The numbers that follow are not calculations or measurements: all are machine-learned estimates of what the specified method would give. Some random noise has been added.

As for a Cl–Mo defect pair (Cl(i)–Mo(i)) in fluorite CaF2, the association energy for neutral defects (energy cost of separating the pair) with ML-estimated HSE06 hybrid DFT comes out at 6.5 eV.
Within the ML-estimated HSE06 hybrid DFT approximation, the complex binding energy (sum of the two neutral formation energies minus that of the neutral pair) for the first-neighbour pair formed by substitutional nitrogen on the Se site and an added ruthenium atom on top of the layer in 1L WSe2 takes the value about 2.08 eV.
ML-estimated HSE06 hybrid DFT E$_b$ (positive means attraction) for neutral defects for P on O's site next to interstitial Ti in bixbyite In2O3 (Ia-3): about 2.30 eV.
For Ca on Si's site next to interstitial Pt in ZrSiO4 (I41/amd), we find the ML-estimated HSE06 hybrid DFT pairing energy (neutral pair from neutral constituents, positive means attraction) to be 7.14 eV.
Note that the ML-estimated HSE06 hybrid DFT binding energy (positive if they attract) (between neutral defects) for the H_{Se}-Scᵢ complex in ZnSe is 1.9 eV.
For a single Mo vacancy in 1L MoTe2 after capturing an extra zinc atom on the monolayer, the pair binding energy (neutral charge states, negative if unbound) expected from ML-estimated HSE06 hybrid DFT is 3.1 eV.
